# Machine-learning estimates for known or invented materials

With ML-DFT-r2SCAN, we obtain for the (112) orthorhombic Ru2CuSi surface (Cmcm, no. 63) a r²SCAN adsorption energy of H of -0.7 eV.

Calculations on the (10-10) surface of Hf2SiC (P63/mmc) with ML-RPBE yield a RPBE adsorption energy of Cl of -1.9 eV.

Calculations on the (201) monoclinic Ba2CSbO6 surface (C2/m, no. 12) with ML-RPBE yield a RPBE adsorption energy of Cl of -0.7 eV.

Calculations on the (201) orthorhombic ScTi3As4 surface (Cmmm, no. 65) with ML-DFT-r2SCAN yield a r²SCAN adsorption energy of O of -0.5 eV.

Calculations on the (112) surface of Th3Si2S (Immm) with an ML model of the study of adsorption in HSE06 (starting from r²SCAN's structures) yield a ΔE_ads(CO) at the HSE06 level of -1.3 eV.

Calculations on the (111) orthorhombic Sr2AlSbO5 surface (Pbcm, no. 57) with ML-RPBE yield a RPBE adsorption energy of Cl of -0.8 eV.

Calculations on the (100) cubic Ni3GaHf surface (Pm-3m, no. 221) with ML-DFT-r2SCAN yield a r²SCAN adsorption energy of H of -0.8 eV.

With ML-BEEF-vdW, on RPBE's structures, we obtain for the (010) surface of Ag2BiSnTeS3 (Cm) a ΔE_ads of H* (DFT, BEEF-vdW) of 0.2 eV.

Calculations on the (001) surface of Mn5Ge2B (I4/mcm) with ML-RPBE yield a RPBE adsorption energy of O of -0.5 eV.

With ML-DFT-r2SCAN, we obtain for the (0001) surface of YSn2 (P-3m1) a H2O adsorption energy using the regularized-restored SCAN (r²SCAN) functional of -0.4 eV.

With ML-DFT-r2SCAN, we obtain for the (31-2) monoclinic Sc3Mg2Zn2 surface (C2/m, no. 12) a r²SCAN adsorption energy of H of -1.1 eV.

Calculations on the (10-10) hexagonal Mn4GaSiC2 surface (P-6m2, no. 187) with ML-RPBE yield a RPBE adsorption energy of S of -1.2 eV.